Surrogate-model predictions

crystal, case, method, result
monoclinic HfO2, N_O-N_O pair, ML-HSE06, "energy lowering upon pairing, N_O(0) + N_O(+2) → N_O–N_O(+2) 3.17 eV"
zinc-blende SiC, Cr on the C sublattice with Cl substituting for C as its nearest neighbour, ML-predicted HSE06, defect-pair binding energy for Cl_C(+2) + Cr_C(0) → Cl_C–Cr_C(+2) 0.39 eV
2H-AlN, Si_N substitutional defect with Y substituting for Al as its nearest neighbour, surrogate HSE06, binding energy for E_F pinned at the valence band's top 1.25 eV